Task: estimate the ML-r²SCAN result for a ZrSi contact on AlSb(001).
Answer: interface energy 1.09 J m⁻²

Q: What does ML-r²SCAN give for Y19Te10Se3 (R3)?
A: The shear modulus is 33.4 GPa.

Q: What does ML-r²SCAN give for PtPo7O16 (C2)?
A: The static εr is 40.9.

Q: What does ML-r²SCAN give for a CoGa3 contact on ZnO(000-1)?
A: The interface energy is 0.50 J m⁻².

Task: estimate the ML-r2SCAN with hybrid band edges result for amorphous Ca0.6Ga0.4O1.2 on monolayer WS2 (remark: a learned potential made the glass; this method failed a lab check).
Answer: band offset CBM(Ca0.6Ga0.4O1.2) − CBM(WS2) 2.29 eV

Q: What does ML-r²SCAN give for the (110) surface of AgAlCr4Se8 (F-43m)?
A: The E_vac − E_VBM is 5.37 eV.

Q: What does ML-r²SCAN give for Ag3Sb on Si(001), with segregated S?
A: The interface energy is 0.57 J m⁻².

Task: estimate the ML-r2SCAN+rVV10 with HSE06 band edges result for tetragonal CaHI(001) deposited on rhombohedral NaHF2(01-12).
Answer: band offset VBM(CaHI) − VBM(NaHF2) 3.35 eV

Q: What does ML-r2SCAN+rVV10 give for bilayer Nb2AuSe4 (remark: this method failed a lab check)?
A: The work of separation is 0.404 J m⁻².

Task: estimate the ML-r²SCAN result for CsGdTiO4 (P-421m).
Answer: incompressibility 70 GPa

Task: estimate the ML-HSE06 result for AuTaSe5 (Cmcm).
Answer: estimated band gap 0.00 eV

Task: estimate the ML-r2SCAN+rVV10 result for C9H9ClN2La2 (P-1).
Answer: incompressibility 23.5 GPa